Machine-learning estimates for known or invented materials

Crystal & Symmetry & Case & Functional & Remark & Result \\
\hline
As(01$\bar{1}$2)/monolayer GaTe & - & - & ML-r2SCAN+rVV10 with HSE06 band edges & this method failed a lab check & n-type Schottky barrier height 0.82 eV \\
Nd2CaAu & Amm2 & - & ML-r²SCAN & - & ΔH$_f$ -0.44 eV/atom \\
YAg$_3$Ni$_2$ intermetallic & Cmmm & - & ML-r²SCAN & - & bulk modulus K 115 GPa \\
MoP$_2$ (molybdenum diphosphide) & C2/m & (010) surface plane & ML-RPBE & - & RPBE adsorption energy of OH -0.39 eV \\
Ga2Fe3Ni & Pm & - & ML-r²SCAN & - & shear modulus μ 61 GPa \\
Pnma NdScO3(001) on P42/mnm ZnF2(110) & - & - & ML-r2SCAN+rVV10 with HSE06 band edges & 4f levels left out & valence band lineup (NdScO$_3$ measured from ZnF$_2$) 1.84 eV \\
YRhAl intermetallic & P$\bar{6}$2m & - & ML-r²SCAN & - & plasma frequency 3.49 eV \\
Ca$_3$MgHgTe$_2$S$_3$ & P2/m & - & ML-r2SCAN+rVV10 & - & ΔH$_f$ -1.68 eV/atom \\
barium ruthenium boride BaRu$_4$B$_4$ & P4$_2$/n & - & ML-r²SCAN & - & estimated bandgap 0.00 eV \\
interface of CaZrO$_3$ with Y$_x$Bi$_{1-x}$ScO$_3$ (x = 0.5) on a (001) SrSnO$_3$ substrate & - & - & an ML model of a dielectric-dependent hybrid with spin–orbit coupling & this method failed a lab check & valence band lineup (CaZrO$_3$ measured from Y$_{0.5}$Bi$_{0.5}$ScO$_3$) -1.34 eV \\
a-TiO$_2$-HfO$_2$-SiO$_2$-ZrO$_2$ (molar ratio 34:29:26:11) & - & - & ML-r²SCAN & a learned potential made the glass & DC dielectric constant 15.3 \\
beta-cesium sulphate & - & - & ML-DD-RSH-CAM with spin-orbit coupling & - & estimated bandgap 10.09 eV \\
potassium lithium zinc telluride KLiZnTe$_2$ & P$\bar{1}$ & temperature: 300 & ML-r2SCAN+rVV10 & - & directionally averaged lattice thermal conductivity κ$_l$ at 300 K for a monoisotopic composition (Peierls–Boltzmann equation, r2SCAN) 1.07 W/(m K) \\
I41/amd Sn(100) on Fd-3m PrMg2(111), fit 3 & - & - & ML-r2SCAN+rVV10 & this method failed a lab check & W$_{sep}$ 2.05 J/m2 \\
interface of In$_x$Ga$_{1-x}$N (x = 0.1875) with AlN on a (10$\bar{1}$0) Al$_{0.5}$Ga$_{0.5}$N substrate & - & - & ML-HSE06 with spin–orbit coupling & this method failed a lab check & conduction band lineup (AlN measured from In$_{0.1875}$Ga$_{0.8125}$N) 1.67 eV \\
a-Al$_2$O$_3$–SnO$_2$–In$_2$O$_3$ (37.1 mol% Al$_2$O$_3$, 48.5 mol% SnO$_2$, 14.4 mol% In$_2$O$_3$) & - & - & ML-r²SCAN & a learned potential made the glass & DC dielectric constant 12.1 \\